Properties predicted by machine learning for known or invented materials (not first-principles results):

1. SbTaO4 (2L): ML-r²SCAN+rVV10 (remark: this method failed a lab check) work of separation W_sep 0.47 J m-2
2. bilayer MgBr2 (group 164): ML-r²SCAN+rVV10 (remark: this method failed a lab check) work of separation W_sep 0.17 J m-2
3. BL In2Ge2O5(OH)4 (SG #1): ML-r²SCAN+rVV10 (remark: this method failed a lab check) work of separation W_sep 0.44 J m-2
4. CuTe2Cl (2L): ML-r²SCAN+rVV10 (remark: this method failed a lab check) work of separation W_sep 0.33 J m-2
5. ZrTe2 (2L): ML-r²SCAN+rVV10 (remark: this method failed a lab check) work of separation W_sep 0.32 J m-2
6. GaTeI (2L): ML-r²SCAN+rVV10 (remark: this method failed a lab check) work of separation W_sep 0.21 J m-2
7. HgTe (2L): ML-r²SCAN+rVV10 (remark: this method failed a lab check) work of separation W_sep 0.33 J m-2
8. bilayer AgNH3I: ML-r²SCAN+rVV10 (remark: this method failed a lab check) work of separation W_sep 0.30 J m-2
9. FeBr3 (2L): ML-r²SCAN+rVV10 (remark: this method failed a lab check) work of separation W_sep 0.20 J m-2
10. NiS2 (2L): ML-r²SCAN+rVV10 (remark: this method failed a lab check) work of separation W_sep 0.45 J m-2
11. CrOCl (2L): ML-r²SCAN+rVV10 (remark: this method failed a lab check) work of separation W_sep 0.24 J m-2
12. bilayer Ta2CuS4: ML-r²SCAN+rVV10 (remark: this method failed a lab check) work of separation W_sep 0.40 J m-2
13. bilayer Ti2SbTe2: ML-r²SCAN+rVV10 (remark: this method failed a lab check) work of separation W_sep 0.38 J m-2
14. NiAs2O4 (2L): ML-r²SCAN+rVV10 (remark: this method failed a lab check) work of separation W_sep 0.34 J m-2
15. bilayer LuOI: ML-r²SCAN+rVV10 (remark: this method failed a lab check) work of separation W_sep 0.26 J m-2
16. VAgP2S6 (2L): ML-r²SCAN+rVV10 (remark: this method failed a lab check) work of separation W_sep 0.25 J m-2
17. SiP2S6 (2L): ML-r²SCAN+rVV10 (remark: this method failed a lab check) work of separation W_sep 0.26 J m-2
18. bilayer BaPS3: ML-r²SCAN+rVV10 (remark: this method failed a lab check) work of separation W_sep 0.24 J m-2
19. NbSe4Cl (2L): ML-r²SCAN+rVV10 (remark: this method failed a lab check) work of separation W_sep 0.28 J m-2
20. MnSb2F12 (2L): ML-r²SCAN+rVV10 (remark: this method failed a lab check) work of separation W_sep 0.28 J m-2
21. bilayer VSbS4: ML-r²SCAN+rVV10 (remark: this method failed a lab check) work of separation W_sep 0.28 J m-2
22. MnSe2Br2 (2L): ML-r²SCAN+rVV10 (remark: this method failed a lab check) work of separation W_sep 0.23 J m-2
23. FeBr2 (2L): ML-r²SCAN+rVV10 (remark: this method failed a lab check) work of separation W_sep 0.21 J m-2
24. Nb3AgTe6 (2L): ML-r²SCAN+rVV10 (remark: this method failed a lab check) work of separation W_sep 0.42 J m-2
25. bilayer CdI2O6: ML-r²SCAN+rVV10 (remark: this method failed a lab check) work of separation W_sep 0.79 J m-2
26. Ti2PTe2 (2L): ML-r²SCAN+rVV10 (remark: this method failed a lab check) work of separation W_sep 0.37 J m-2
27. CuIn2S4 (2L): ML-r²SCAN+rVV10 (remark: this method failed a lab check) work of separation W_sep 0.38 J m-2
28. GeBr2 (2L): ML-r²SCAN+rVV10 (remark: this method failed a lab check) work of separation W_sep 0.21 J m-2
29. ThNBr (2L): ML-r²SCAN+rVV10 (remark: this method failed a lab check) work of separation W_sep 0.37 J m-2
30. NbOsTe4 (2L): ML-r²SCAN+rVV10 (remark: this method failed a lab check) work of separation W_sep 0.37 J m-2
31. ThNbS4 (2L): ML-r²SCAN+rVV10 (remark: this method failed a lab check) work of separation W_sep 0.29 J m-2